Q: What does ML-r2SCAN+rVV10 give for a-C-H-Si (32 at.% H and 6 at.% Si, balance C, density 2.226 g/cm³) (remark: a learned potential made the glass)?
A: The Young's modulus is 197 GPa.